Si0.8La0.2O1.157N0.496 glass by ML-r2SCAN with HSE06's shift (remark: a learned potential made the glass; this method failed a lab check) => predicted Tauc band gap 5.15 eV
AlAs/In0.3125Al0.5625Ga0.125P heterostructure (substrate: GaAs(001)) by ML-HSE06+SOC (remark: this method failed a lab check) => valence band discontinuity ΔEv (positive if higher in AlAs) 0.19 eV
SrZrO3/Sr0.5Pb0.5ZrO3 on LaScO3(001) by an ML model of a dielectric-dependent hybrid+SOC (remark: this method failed a lab check) => conduction band discontinuity ΔEc (positive if higher in Sr0.5Pb0.5ZrO3) -0.36 eV
monolayer WS2 on Ni(110) by ML-r2SCAN+rVV10 with HSE06 band edges (remark: this method failed a lab check) => φBn 0.81 eV
Sr(001)/Nb-terminated Nb2AlC(0001) by ML-r2SCAN+rVV10 (remark: this method failed a lab check) => interface separation energy 1.85 J/m2
CdZn3Se4 [P-43m], Ni(Cd) defect by ML-r2SCAN with HSE06 band edges (remark: further charges may be stable) => ε(+/0) − Ev 0.26 eV
crystalline ScZn deposited on a-SiO2 by ML-r2SCAN (remark: a learned potential made the glass) => unrelaxed work of adhesion 2.88 J/m2
K3Co2TaN4 [P-1], (100) surface plane by ML-r2SCAN => valence band maximum below the vacuum level 1.55 eV